Rough figures, taken from calculations and perturbed at random

tetragonal rutile tin dioxide, Ca_Sn center / approximate DFT-HSE06 / trap depth Ec − Et (2−/−): 1.96 eV
monoclinic HfO2 [P21/c], Sc on Hf's site next to Si on Hf's site / approximate DFT-HSE06 (remark: some electrons of Sc_Hf–Si_Hf(-3) may be the host's own) / trap depth Ec − Et (3−/2−): 0.01 eV
monoclinic ZrO2 [P21/c], N on O's site next to Sr on Zr's site / approximate DFT-HSE06 (remark: N_O–Sr_Zr(0) has rearranged away from the named sites; the host may rearrange around N_O–Sr_Zr(0)) / trap depth Ec − Et (−/0): 2.86 eV
sapphire (alumina), (C_Al–Zr_Al) defect complex / approximate DFT-HSE06 (remark: C_Al–Zr_Al(0) has rearranged away from the named sites; C_Al–Zr_Al(-2) has rearranged away from the named sites; the host may rearrange around C_Al–Zr_Al(-2)) / trap depth Ec − Et (2−/0): 2.37 eV
beta-gallium oxide [C2/m], (Al_Ga–Zn_Ga) defect complex / approximate DFT-HSE06 / trap depth Ec − Et (−/0): 3.64 eV
diamond (carbon), (B_C–B_C) defect complex / approximate DFT-HSE06 / trap depth Ec − Et (−/0): 3.75 eV
α-gallium nitride, (Al_Ga–B_Ga) defect complex / approximate DFT-HSE06 / trap depth Ec − Et (0/+): 2.63 eV